Properties predicted by machine learning for possibly hypothetical materials (not simulated directly):

Sc2MgGeO6 (R-3) by ML-HSE06 -> static dielectric constant 15.3
Ba2Be2HfO6 (Cmc2_1) by ML-r²SCAN0 -> static dielectric constant 14.3
ordered BaGe0.5Si0.5P2 (Cmc2_1) by ML-r2SCAN -> static dielectric constant 16.1
SrCN2 (R-3m) by ML-r²SCANh -> static dielectric constant 7.1
RaSrCa2Sb2O (I4mm) by ML-r²SCAN and r²SCAN+rVV10 -> static dielectric constant 17.4
Rb2CuVO4 (P21/m) by ML-r2SCAN -> static dielectric constant 7.6
KClO4 (F-43m) by ML-r2SCAN -> static dielectric constant 4.46
Si2H13C14NO6 (P2_1) by ML-r2SCAN -> static dielectric constant 3.78
Rb7Ca3Pb4Cl21 (P-1) by ML-r²SCAN and r²SCAN+rVV10 -> static dielectric constant 9.7
SrCuO2 (C2/m) by ML-PBE0 -> static dielectric constant 10.9
K2UMoO6 (I4/mmm) by ML-r²SCAN+U+rVV10, with HSE06's ε∞ -> static dielectric constant 25.8
Na2Mn6PRhO16 (Imm2) by ML-r²SCAN+U and HSE06 -> static dielectric constant 13.5